compound; functional; interface dipole [eV]
film of rhombohedral MgTiO₃(0001) on trigonal SrMg₂Sb₂(101̄1); ML-r2SCAN+rVV10; -1.49
film of orthorhombic ZnGeN₂(010) on anti-PbCl2-type Cs₂S(100); ML-r2SCAN+rVV10; 2.48
film of cubic VN(100) on c-BN(100); ML-r2SCAN+rVV10; -1.55
P63/mmc Re(10-11) on F-43m AlSb(110); ML-r2SCAN+rVV10; 0.72
film of cubic HfN(100) on tetragonal Ga₂Te₅(121); ML-r2SCAN+rVV10; -2.64
film of cubic Ar(100) on rhombohedral RbTmO₂(0001); ML-r2SCAN+rVV10; 0.46
film of orthorhombic BaI₂(100) on tetragonal SmSF(001); ML-r2SCAN+rVV10; -0.03
C2/c Nb2O5(111) on F-43m AlAs(110); ML-r2SCAN+rVV10; -0.49
film of hexagonal LiPd(101̄0) on hexagonal ZnO(0001)A, lattice match 2; ML-r2SCAN+rVV10; -0.42
film of tetragonal Ca₄As₂O(001) on rhombohedral MoS₂(0001); ML-r2SCAN+rVV10; -0.98
film of monoclinic MoO₂(010) on cuprite Cu₂O(110); ML-r2SCAN+rVV10; 1.92
film of tetragonal NbPd₃(001) on cubic PbS(110); ML-r2SCAN+rVV10; 0.90
P63/mmc Sr(0001) on F-43m ZnS(110); ML-r2SCAN+rVV10; -1.70
film of bcc W(110) on orthorhombic Ta₃N₅(001); ML-r2SCAN+rVV10; 1.57
P-43m Cu3VS4(110) on F-43m AlP(110); ML-r2SCAN+rVV10; -0.61
film of rhombohedral KPrO₂(0001) on orthorhombic Sr₂PdO₃(001), lattice match 2; ML-r2SCAN+rVV10; -1.23
Im-3m Nb(110) on R-3m Sb2Te3(0001), fit 2; ML-r2SCAN+rVV10; 0.26
Cmcm Sr3Sn2O7(100) on I41/amd Mg2NF(001); ML-r2SCAN+rVV10; -1.33
film of tetragonal AlInAs₂(100) [zincblende (110)] on cubic Lu₂O₃(110); ML-r2SCAN+rVV10; 2.01
film of cubic CoSi(100) on zinc-blende ZnTe(111)B; ML-r2SCAN+rVV10; -0.19
P63/mmc Ru(10-10) on I-42d CuInS2(101); ML-r2SCAN+rVV10; -0.22
film of cubic TbHg(110) on cubic LaAlO₃(110); ML-r2SCAN+rVV10; 0.69
P-6c2 BaTiSi3O9(11-20) on P-3m1 HfS2(0001); ML-r2SCAN+rVV10; -0.03
film of monoclinic LaVO₄(010) on tetragonal HgCdTe₂(100) [zincblende (110)]; ML-r2SCAN+rVV10; -0.25